A fitted model's guesses for possibly hypothetical materials (not simulated directly):

1. Ga20.1Ta10.1Al5.8O64 glass: ML-r2SCAN+rVV10 (remark: a learned potential made the glass) mass density 5.82 g/cm³
2. scandium-antimony-selenium-sulfur glass (21 at.% Sc, 37 at.% Sb, 34 at.% Se and 8 at.% S): ML-r2SCAN+rVV10 (remark: a learned potential made the glass) mass density 4.96 g/cm³
3. amorphous Hf76B9Mg8Ca7 oxide: ML-r2SCAN+rVV10 (remark: a learned potential made the glass) mass density 8.24 g/cm³
4. silicon-tellurium-selenium glass (25 at.% Si, 41 at.% Te and 34 at.% Se): ML-r2SCAN+rVV10 (remark: a learned potential made the glass) mass density 4.15 g/cm³
5. glassy copper-silicon-boron (79 at.% Cu, 12 at.% Si and 9 at.% B): ML-r²SCAN (remark: a learned potential made the glass) mass density 7.87 g/cm³
6. Al24.1W5.7Hf5.7O64.5 glass: ML-r2SCAN+rVV10 (remark: a learned potential made the glass) mass density 5.18 g/cm³
7. Zn44.2Sn3.8O51.9 glass: ML-r2SCAN+rVV10 (remark: a learned potential made the glass) mass density 5.69 g/cm³
8. Ti14.7Ge10Hf8.7O66.7 glass: ML-r2SCAN+rVV10 (remark: a learned potential made the glass) mass density 5.44 g/cm³
9. W24.1Si2.7O64.4N8.8 glass: ML-r2SCAN+rVV10 (remark: a learned potential made the glass) mass density 5.69 g/cm³
10. amorphous Ge64Mo36 oxide: ML-r2SCAN+rVV10 (remark: a learned potential made the glass) mass density 4.03 g/cm³
11. Ti16.8Zr7.2Ba5.1Nb5.1O65.8 glass: ML-r2SCAN+rVV10 (remark: a learned potential made the glass) mass density 4.65 g/cm³
12. Hf21.6Zn9.8Mg7.8O60.8 glass: ML-r2SCAN+rVV10 (remark: a learned potential made the glass) mass density 7.78 g/cm³